Read every value below as a machine-learned estimate of what the stated method would give, not as a calculation or measurement. Some random noise has been added.

ML-estimated r2SCAN predicts the relaxed separation work for a film of Bi(0001) on ZrO2(001) (baddeleyite type) with 1.2e15 atoms/cm² of F at the interface (remark: not checked against measurements) to be 0.9 J/m^2.
Method: ML-estimated r2SCAN; property: work of separation (relaxed, with the impurity staying on whichever surface gives the lower energy); structure: Sr(001) in contact with litharge-structured SnO(001) across an interface containing 3.5e14 Si atoms per square centimetre (remark: not checked against measurements); value: 0.5 J/m^2.
Note on cobalt in an interstitial position next to gold substituting for cadmium in zinc-blende cadmium telluride (F-43m, no. 216): complex binding energy (neutral defects, positive means attraction) with ML-estimated HSE06 is 1.6 eV.
Note on an overlayer of Cr(110) on rhombohedral oxyfluoride-structured YOF(0001) with Cl impurities at 1.2e15 cm⁻² at the buried interface (remark: not checked against measurements): interfacial work of separation with ML-estimated r2SCAN is 0.1 J/m^2.
For the gold–indium complex (Au_i–In_Ge) in zincblende Si0.5Ge0.5 (ordered arrangement of the alloy atoms), the ML-estimated HSE06 binding energy (positive if they attract) (between neutral defects) is about 1.0 eV.
The binding energy (positive if they attract) (between neutral defects) for H at a substitutional site adjacent to Mn in an interstitial position in diamond-cubic germanium (Fd-3m), according to ML-estimated HSE06, is 3.20 eV.
The ML-estimated HSE06 result for the association energy (neutral pair from neutral constituents, positive = bound) of a complex of Mg on the Ge site and Zn on the Ge site in zinc-blende SiGe (an ordered alloy) is 0.6 eV.
ML-estimated r2SCAN | Ta(110) on Co2Si-structured Ni2Si(100) with 9.0e14 atoms/cm² of Cr between them (remark: not checked against measurements) | relaxed work of separation (impurity left on the energetically preferred surface) | about 4.16 J/m^2
Checked the ML-estimated HSE06 E_bind for neutral pair from neutral constituents (positive if bound) for Br on O's site next to Y on Al's site in theta-Al2O3 (C2/m) and got 0.16 eV.
The pairing energy for neutral defects (energy cost of separating the pair) obtained with ML-estimated HSE06 for the Re_Si–Nb_Si pair in elemental silicon-I is 2.3 eV.
Method: ML-estimated r2SCAN; property: segregation energy (negative when the best interface site is more stable than a site inside the semiconductor); structure: the Au_i defect at the buried interface of La (fcc)-covered SiGe(001) (remark: an idealized interface); value: about -3.8 eV.
